Machine-learning estimates, not calculations

With ML-r²SCAN+rVV10, we obtain for rhombohedral Y₂C (0001) deposited on zircon-type NbBO₄ (100) (remark: this method failed a lab check: work of separation) a separation work of 3.1 J/m². With ML-r²SCAN+rVV10, we obtain for fcc Pb (111) deposited on cubic SnF₃ (111) (remark: this method failed a lab check: work of separation) a separation work of 0.3 J/m². Calculations on α-Pt₂Si (101) deposited on monoclinic LaNbO₄ (010) with ML-r²SCAN+rVV10 (remark: this method failed a lab check: work of separation) yield a separation work of 0.6 J/m². With ML-r²SCAN+rVV10, we obtain for α-Ga (001) deposited on orthorhombic YSi (010) a separation work of 2.1 J/m². With ML-r²SCAN+rVV10, we obtain for lorándite TlAsS₂ (001) deposited on sulvanite-type Cu₃TaTe₄ (100) a separation work of 0.7 J/m². Calculations on cubic BaNbO₃ (110) deposited on cubic SrHg (100) with ML-r²SCAN+rVV10 yield a separation work of 1.2 J/m². With ML-r²SCAN+rVV10, we obtain for rhombohedral LiPb (101̄1) deposited on trigonal Ti₂O (101̄0) a separation work of 2.4 J/m². Calculations on hexagonal WN (101̄2) deposited on perovskite Ti₃AlC (100) with ML-r²SCAN+rVV10 yield a separation work of 4.8 J/m². With ML-r²SCAN+rVV10, we obtain for orthorhombic Cu₃Sn (100) deposited on fcc Pd (100) a separation work of 3.4 J/m². With ML-r²SCAN+rVV10, we obtain for cubic YMg (111) deposited on hexagonal GaN (101̄0) (remark: this method failed a lab check: work of separation) a separation work of 2.4 J/m². Calculations on tetragonal Ca₄As₂O (001) deposited on cubic InP (110) with ML-r²SCAN+rVV10 yield a separation work of 0.6 J/m². With ML-r²SCAN+rVV10, we obtain for scheelite-type SrZnF₄ (001) deposited on orthorhombic Rh₂O₃ (100) a separation work of 1.7 J/m². Calculations on Cmc21 MoP2(010) on P42/mnm Bi2MgO6(100) with ML-r²SCAN+rVV10 (remark: this method failed a lab check: work of separation) yield a separation work of 3.5 J/m². Calculations on La(111) on B-ended TiB2(0001) (aluminium diboride structure) with ML-r²SCAN+rVV10 (remark: this method has passed no lab check, and failed one on pairs that react) yield an ideal work of separation (W_sep) of 4.5 J/m². Calculations on I4/mcm Ta5Ge3(110) on Pm-3m LaPd3(111) with ML-r²SCAN+rVV10 yield a separation work of 3.2 J/m². With ML-r²SCAN+rVV10, we obtain for hcp Er (0001) deposited on trigonal SrMg₂N₂ (101̄1) (remark: this method failed a lab check: work of separation) a separation work of 1.5 J/m². With ML-r²SCAN+rVV10, we obtain for hexagonal Ho (101̄0) deposited on tetragonal BaO₂ (110) (remark: this method failed a lab check: work of separation) a separation work of 4.3 J/m². Calculations on tetragonal Sn (100) deposited on α-Pt₂Si (112) with ML-r²SCAN+rVV10 yield a separation work of 1.9 J/m². Calculations on I41/amd Mo2N(101) on Fm-3m RbI(110) with ML-r²SCAN+rVV10 (remark: this method failed a lab check: work of separation) yield a separation work of 0.5 J/m². With ML-r²SCAN+rVV10, we obtain for P21/m PbTi3O7(100) on F-43m BeSe(110) a separation work of 0.4 J/m². Calculations on hexagonal Re (101̄0) deposited on fcc Pd (100) with ML-r²SCAN+rVV10 yield a separation work of 5.1 J/m². Calculations on TiSi₂ (111) [Fddd] deposited on cubic CsPbF₃ (100) with ML-r²SCAN+rVV10 (remark: this method failed a lab check: work of separation) yield a separation work of 0.7 J/m². With ML-r²SCAN+rVV10, we obtain for the interface between Fe (110) and Ga₂O₃ (112̄0) (corundum structure) (remark: this method failed a lab check: a work of adhesion's change between two substrates) an ideal work of separation (W_sep) of 2.2 J/m². With ML-r²SCAN+rVV10, we obtain for Fm-3m NaI(100) on I41/a HfGeO4(001) a separation work of 0.3 J/m².